Machine-learning estimates, not calculations

According to ML-predicted HSE06, Sn substituting for B as a nearest neighbour of C occupying one B site in cubic BAs (F-43m) has an energy lowering upon pairing, C_B(+1) + Sn_B(+1) → C_B–Sn_B(+2) of -0.27 eV. According to ML-estimated HSE06, one N atom in place of a host O atom adjacent to Ca occupying one Hf site in ferroelectric orthorhombic HfO2 (remark: shallow levels aren't counted) has a location of ε(+2/+1) above the valence band edge of 1.51 eV. At the estimated r2SCAN level, Hf_Si + V_Si complex in the 0 charge state in SiC (P63mc) (4H) shows a migration barrier of 4.92 eV. According to ML-estimated HSE06, the Mg_Al-Ti_Al complex in zinc-blende AlAs has a binding energy for all-neutral constituents of 1.43 eV. According to estimated HSE06, one Ga atom in an interstitial position with Li occupying one Ga site as its nearest neighbour in hexagonal GaN has a binding energy (attraction positive) for Li_Ga(-2) + Ga_i(+3) → Li_Ga–Ga_i(+1) of 5.58 eV. According to ML-HSE06, the nearest-neighbour pair of a single Se atom replacing O and a single Ga atom replacing In in c-In2O3 has a binding energy (positive if they attract) (Ga_In(0) + Se_O(0) → Ga_In–Se_O(0)) of 0.51 eV. According to ML-HSE06, the O_Si-Cu_i pair in α-quartz SiO2 (remark: shallow levels aren't counted) has a CBM-referenced depth of ε(+1/0) of 4.84 eV. According to surrogate HSE06, one P atom in place of a host O atom paired with Ge at a site normally held by Al at nearest-neighbour distance in α-Al2O3 has a neutral binding energy of 4.03 eV. According to surrogate HSE06, Cu at an interstitial site and the Cu_i defect side by side in diamond cubic Si has a fixed-charge binding energy (q = +1) of 0.27 eV. At the ML-HSE06 level, the Br_O-Zn_i pair in wurtzite ZnO (remark: shallow levels aren't counted) shows a ε(+3/+1) − E_V of 2.35 eV. According to surrogate HSE06, Pt(i) carrying total charge 0 in MgO (Fm-3m) (rock-salt) has a kinetic barrier to long-range diffusion of 0.76 eV. At the ML-predicted HSE06 level, one Li atom in place of a host B atom directly beside an interstitial H atom in bulk hexagonal BN (remark: shallow levels aren't counted) shows a +1/0 thermodynamic level (from VBM) of 0.63 eV. According to ML-HSE06, the Al monovacancy with an extra Be atom between lattice sites as its nearest neighbour in 2H-AlN has a charge-conserving binding energy for v_Al(-1) + Be_i(+2) → v_Al–Be_i(+1) of 3.95 eV. According to surrogate HSE06, the first-neighbour pair formed by Sr occupying one Ga site and a single La atom replacing Zn in InGaZnO4 (P2/m) (an ordered alloy) has a binding energy (positive if they attract) (between neutral defects) of 2.7 eV. At the estimated HSE06 level, substitutional P on the O sublattice next to a C_i interstitial in hexagonal La2O3 (remark: shallow levels aren't counted) shows a location of ε(+8/+7) above the valence band edge of 0.93 eV. According to surrogate HSE06, Sc on Hf's site next to Ti on Zr's site in HfZrO4 (Pc) (an ordered alloy) (remark: shallow levels aren't counted) has a thermodynamic charge transition level (0/-1) from the valence band of 0.76 eV.